Estimated by a model fitted to DFT

Within surrogate r2SCAN+rVV10, Fm-3m Mg2Sn(110) on Fm-3m CaF2(110) is found to have an interface separation energy of 0.71 J m⁻². Within surrogate r2SCAN+rVV10, a fcc Th(111)/cubic CdSe(110) junction (remark: this method failed a lab check: work of separation) is found to have an interface separation energy of 1.71 J m⁻². Within surrogate r2SCAN+rVV10, a L21 Co2FeAl(110)/tetragonal SrAu2O4(110) junction (remark: this method failed a lab check: work of separation) is found to have an interface separation energy of 3.52 J m⁻². Within surrogate r2SCAN+rVV10, a bcc Ta(100)/tetragonal CdSnP2(110) junction (remark: this method failed a lab check: work of separation) is found to have an interface separation energy of 3.52 J m⁻². Within surrogate r2SCAN+rVV10, a cubic K2SnCl6(111)/cubic BeS(111)A junction is found to have an interface separation energy of 0.53 J m⁻². Within surrogate r2SCAN+rVV10, a hexagonal Tb(10-11)/β′-TaRu(101) junction is found to have an interface separation energy of 3.25 J m⁻². Within surrogate r2SCAN+rVV10, a fcc Cu(110)/C49 ZrSi2(010) junction is found to have an interface separation energy of 3.81 J m⁻². Within surrogate r2SCAN+rVV10, Fm-3m TiN(100) on R-3m KSmS2(10-11) (remark: this method failed a lab check: work of separation) is found to have an interface separation energy of 0.4 J m⁻². a cubic HoTl(100)/tetragonal Pb2ZrTiO6(110) [perovskite (100)] junction was studied in surrogate r2SCAN+rVV10 (remark: this method failed a lab check: work of separation), where its interface separation energy equals 3.11 J m⁻². a trigonal CaMg2As2(0001)/cubic BaF2(111) junction was studied in surrogate r2SCAN+rVV10, where its interface separation energy equals 1.2 J m⁻². Within surrogate r2SCAN+rVV10, a fcc Ag(110)/wurtz-stannite Cu2HgSiS4(010) junction (remark: this method failed a lab check: work of separation) is found to have an interface separation energy of 0.83 J m⁻². I4/mcm Nb5Si3(100) on Fd-3m Gd2Ti2O7(100) was studied in surrogate r2SCAN+rVV10 (remark: this method failed a lab check: work of separation), where its interface separation energy equals 1.78 J m⁻². a cubic LaRh2(111)/orthorhombic W2C(010) junction was studied in surrogate r2SCAN+rVV10, where its interface separation energy equals 3.78 J m⁻². Within surrogate r2SCAN+rVV10, Cmcm ZrGe2(010) on Pnnm Bi2O2S(021) (remark: this method failed a lab check: work of separation) is found to have an interface separation energy of 1.55 J m⁻². a monoclinic TaAs2(20-1)/rock-salt PaN(100) junction was studied in surrogate r2SCAN+rVV10, where its interface separation energy equals 2.56 J m⁻². Within surrogate r2SCAN+rVV10, a K(110) coating on PdSi(111) (remark: this method has passed no lab check, and failed one on pairs that react) is found to have a work of interfacial separation per unit area of 1.26 J m⁻². Within surrogate r2SCAN+rVV10, Pm-3m LaPb3(110) on P42/mnm IrO2(110) is found to have an interface separation energy of 2.95 J m⁻². a cubic YMg(111)/fcc Pt(111) junction was studied in surrogate r2SCAN+rVV10, where its interface separation energy equals 4.44 J m⁻². Within surrogate r2SCAN+rVV10, Amm2 BaTiO3(010) on P4/nmm ThOS(001) is found to have an interface separation energy of 1.11 J m⁻². a cubic YIr2(110)/rhombohedral Sb(0001) junction was studied in surrogate r2SCAN+rVV10, where its interface separation energy equals 2.5 J m⁻². a hexagonal Nd(0001)/cubic LaRh2(100) junction was studied in surrogate r2SCAN+rVV10, where its interface separation energy equals 2.91 J m⁻². a tetragonal GeO2(100)/tetragonal SrHCl(001) junction was studied in surrogate r2SCAN+rVV10, where its interface separation energy equals 0.29 J m⁻². Within surrogate r2SCAN+rVV10, Fm-3m ZrN(100) on Fm-3m HfC(100) is found to have an interface separation energy of 4.16 J m⁻². Within surrogate r2SCAN+rVV10, R-3m RbErS2(0001) on R-3m Th3N4(01-15) is found to have an interface separation energy of 0.32 J m⁻². Within surrogate r2SCAN+rVV10, a trigonal AgScSe2(10-10)/wurtzite-stannite Cu2MgSiSe4(010) junction is found to have an interface separation energy of 0.65 J m⁻². Within surrogate r2SCAN+rVV10, a Cr(110) coating on ReB2(10−10) (remark: this method has passed no lab check, and failed one on pairs that react) is found to have a work of interfacial separation per unit area of 5.34 J m⁻². Within surrogate r2SCAN+rVV10, an Ir(001) coating on C-terminated Ti3AlC(001) (remark: this method has passed no lab check, and failed one on pairs that react) is found to have a work of interfacial separation per unit area of 5.27 J m⁻². Tl(0001) on ZrSi2(001) (C49 structure) was studied in surrogate r2SCAN+rVV10 (remark: this method has passed no lab check, and failed one on pairs that react), where its work of interfacial separation per unit area equals 1.23 J m⁻². P21/c Pt5Se4(001) on P3121 BiPO4(10-10) was studied in surrogate r2SCAN+rVV10 (remark: this method failed a lab check: work of separation), where its interface separation energy equals 0.46 J m⁻². Within surrogate r2SCAN+rVV10, an α-V2C(110)/cubic Sc2O3(110) junction (remark: this method failed a lab check: work of separation) is found to have an interface separation energy of 2.93 J m⁻². Within surrogate r2SCAN+rVV10, a cubic CdS(110)/tetragonal LaCuOSe(100) junction is found to have an interface separation energy of 0.64 J m⁻². a hcp Lu(0001)/CsCl-type NdHg(110) junction was studied in surrogate r2SCAN+rVV10, where its interface separation energy equals 2.27 J m⁻².